Estimated by a model fitted to DFT

| compound | functional | remark | work of separation [J/m^2] |
|---|---|---|---|
| tantalum hemicarbide (0001)/nickel(111) | ML-estimated r²SCAN+rVV10 | - | 5.42 |
| Pm-3m YAg(110) on Fm-3m Cu(100) | ML-estimated r²SCAN+rVV10 | - | 2.77 |
| YPd₃(110)/barium stannate (110) | ML-estimated r²SCAN+rVV10 | this method failed a lab check: work of separation | 2.28 |
| YGe₃(010)/lithium(110) | ML-estimated r²SCAN+rVV10 | - | 2.28 |
| rubidium hexachlorotellurate (111)/lithium sulfide (111) | ML-estimated r²SCAN+rVV10 | - | 0.34 |
| thorium dioxide (111) with a cerium(001) overlayer | ML-estimated r²SCAN+rVV10 | this method failed a lab check: a work of adhesion's change between two substrates | 1.4 |
| Gd₂BiO₂(101)/tetragonal molybdenum dioxide (101) | ML-estimated r²SCAN+rVV10 | - | 2.38 |
| palladium ditelluride (0001)/sodium azide (011̄2) | ML-estimated r²SCAN+rVV10 | this method failed a lab check: work of separation | 0.27 |
| trinickel phosphide (100)/Ta₂Ni(211) | ML-estimated r²SCAN+rVV10 | - | 5.18 |
| Sn(100) on Ta3N5(110) (pseudobrookite structure) | ML-estimated r²SCAN+rVV10 | this method failed its lab check | 0.91 |
| terbium monotelluride (100)/PrSF(001) | ML-estimated r²SCAN+rVV10 | this method failed a lab check: work of separation | 0.7 |
| Pmmn Cu3Sn(100) on Fd-3m LuIr2(111) | ML-estimated r²SCAN+rVV10 | - | 3.22 |
| tantalum(100)/niobium-germanium(100) | ML-estimated r²SCAN+rVV10 | - | 4.52 |
| Nb₅Se₄(110)/thorium monotelluride (100) | ML-estimated r²SCAN+rVV10 | - | 2.3 |
| LiPd(101̄1)/copper(110) | ML-estimated r²SCAN+rVV10 | - | 2.67 |
| TmAu(110)/copper germanium telluride (101) | ML-estimated r²SCAN+rVV10 | - | 1.76 |
| silver(111)/indium fluoride (112̄0) | ML-estimated r²SCAN+rVV10 | this method failed a lab check: work of separation | 0.57 |
| thorium mononitride (100)/calcium sulfide (100) | ML-estimated r²SCAN+rVV10 | this method failed a lab check: work of separation | 0.76 |
| tantalum nitride (101̄0) [P6̄m2]/BaAg₂(011) | ML-estimated r²SCAN+rVV10 | - | 1.33 |
| Cmcm Zr3AlN(021) on Immm Na2PtO2(011) | ML-estimated r²SCAN+rVV10 | this method failed a lab check: work of separation | 0.98 |
| cobalt aluminide (100)/lithium chloride (100) | ML-estimated r²SCAN+rVV10 | this method failed a lab check: work of separation | 1.12 |
| P-3m1 Ti2O(10-10) on I4/mmm RbAgO(101) | ML-estimated r²SCAN+rVV10 | this method failed a lab check: work of separation | 2.65 |
| vanadium diboride (101̄2)/cubic carbon(111) | ML-estimated r²SCAN+rVV10 | this method failed a lab check: work of separation | 5.35 |
| strontium(101̄0)/RuIn₃(001) | ML-estimated r²SCAN+rVV10 | this method failed a lab check: work of separation | 1.76 |